monoclinic Cd1 Pd1 Pt4 Sr4 (C2/m)
functional: ML-r²SCAN
longitudinal sound speed: 3.46 km/s